Calculated results with some random noise added

monoclinic hafnium dioxide, S atom occupying an O lattice site complexed with an O interstitial; approximate HSE06 (remark: S_O–O_i(+2) has rearranged away from the named sites; S_O–O_i(0) has rearranged away from the named sites); (2+/0) transition level above the valence band: 2.83 eV
cubic ZnTe (zinc telluride) in F-43m, P atom occupying a Te lattice site complexed with a missing Zn atom; approximate HSE06 (remark: the host may rearrange around P_Te–v_Zn(+1); P_Te–v_Zn can rearrange into a lower defect); (+/-) transition level below the conduction band: 1.75 eV
WSe2 in P63/mmc, B migration by the interstitial mechanism, bulk 2H, charge +1; approximate r²SCAN; 2D migration barrier in the (0 0 1) plane: 1.24 eV
cubic zinc(II) sulfide, missing Zn atom; approximate HSE06 (remark: the host may rearrange around v_Zn(+1)); (+/0) donor level above the valence band: -0.08 eV